Predictions of a model fitted to DFT for known or invented materials

- Ti3Rh7 (P4/mmm), (001) facet: ML-r2SCAN meta-GGA specific surface energy 2.6 J/m^2
- La3NiGaS7 (P63), (10-10) facet: ML-r2SCAN meta-GGA specific surface energy 0.7 J/m^2
- Fe5NiB2 (I4/mcm), (110) surface: ML-DFT (PBEsol) specific surface energy 3.0 J/m^2
- SrHfO3 (Imma), (010) facet: ML-r2SCAN meta-GGA specific surface energy 1.3 J/m^2
- Ni2Cr2Se5 (C2/m), (001) surface: ML-r2SCAN+rVV10 specific surface energy 0.6 J/m^2
- C12H14N2O4Zn (P-1), (1-10) facet: ML-r2SCAN meta-GGA specific surface energy 0.1 J/m^2
- Zn3AgAsO6 (R-3c), (11-20) facet: ML-r2SCAN meta-GGA specific surface energy 0.9 J/m^2
- Sr3GaN3 (R3m), (21-34) facet: ML-r2SCAN+rVV10 specific surface energy 1.0 J/m^2
- CeRhZn2 (Cmcm), (131) surface: ML-r2SCAN meta-GGA specific surface energy 1.2 J/m^2
- Sr6TiO8 (P4332), (211) surface: ML-r2SCAN meta-GGA specific surface energy 0.9 J/m^2
- Ta3Ir (Pm-3n), (111) facet: ML-DFT (PBEsol) specific surface energy 3.3 J/m^2
- YPd2In (Fm-3m), (111) surface: ML-r2SCAN meta-GGA specific surface energy 1.3 J/m^2